Machine-learning estimates, not calculations

| Crystal | Space group | System | Functional | Result |
|---|---|---|---|---|
| silicon | - | nearest-neighbor pair of substitutional Br on the Si sublattice and substitutional Au on the Si sublattice | surrogate HSE06 | binding energy (positive if they attract) (Au_Si(0) + Br_Si(+1) → Au_Si–Br_Si(+1)) 1.99 eV |
| beta-Si3N4 | - | first-neighbour pair formed by the Na_Si substitutional defect and Sn occupying one Si site | ML-predicted HSE06 | complex binding energy for total charge -1 0.45 eV |
| HfZrO4 | Pc | nearest-neighbor pair of rhenium on the hafnium site and a C_O substitution, an ordered alloy | ML-HSE06 | complex binding energy for total charge -4 0.01 eV |
| monoclinic HfO2 | - | P_Hf substitutional defect and a vacancy on the O sublattice side by side | ML-predicted HSE06 | binding energy for E_F pinned at mid-gap 0.63 eV |
| zinc-blende BAs | - | O on the As sublattice as a nearest neighbour of Nb occupying one B site | ML-predicted HSE06 | energy released by the reaction Nb_B(0) + O_As(0) → Nb_B–O_As(0) 1.99 eV |
| germanium | - | complex of N substituting for Ge and P substituting for Ge | ML-HSE06 | binding energy when E_F lies at the conduction band's bottom 1.1 eV |
| cubic diamond (C) | - | nearest-neighbour configuration of a single Cu interstitial and one Al atom in place of a host C atom | ML-predicted HSE06 | neutral binding energy 4.29 eV |
| cubic BN | - | nearest-neighbour configuration of a vacancy left by a missing B atom and the Hf_B substitutional defect | estimated HSE06 | binding energy of the neutral pair 5.85 eV |
| monoclinic ZrO2 | - | La on Zr's site next to Mn on Zr's site | ML-predicted HSE06 | binding energy (attraction positive) for La_Zr(-1) + Mn_Zr(-2) → La_Zr–Mn_Zr(-3) -0.17 eV |
| zinc-blende GaSb | - | N replacing a Sb atom paired with a Li_i interstitial | ML-HSE06 | binding energy (positive if they attract) (Fermi level at mid-gap) -0.03 eV |
| crystalline InGaZnO4, with Ga and Zn ordered in rows | - | nearest-neighbour configuration of Ti on the In sublattice and the Ga vacancy | surrogate HSE06 | energy gain upon Ti_In(+1) + v_Ga(0) + h⁺ → Ti_In–v_Ga(+2) 0.27 eV |
| bixbyite In2O3 | - | nearest-neighbor pair of interstitial C and an Al atom occupying an In site | estimated HSE06 | binding energy associated with Al_In(0) + C_i(0) → Al_In–C_i(0) 0.72 eV |
| 3C-SiC | - | N replacing a C atom paired with Zn in place of one Si atom | ML-HSE06 | binding energy of the pair in charge state 0 1.31 eV |
| α-Al2O3 | R-3c | first-neighbour pair formed by C occupying one O site and a vacancy left by a missing Al atom | ML-estimated HSE06 | complex binding energy, C_O(+4) + v_Al(+1) → C_O–v_Al(+5) 7.19 eV |
| zinc-blende InP | F-43m | extra Ni atom between lattice sites paired with the O interstitial at nearest-neighbour distance | ML-estimated HSE06 | defect-pair binding energy for Ni_i(+1) + O_i(0) → Ni_i–O_i(+1) 0.3 eV |
| alpha-quartz SiO2 | - | I substituting for O immediately neighbouring the Zn_Si substitutional defect | ML-estimated HSE06 | E_B (neutral) 7.33 eV |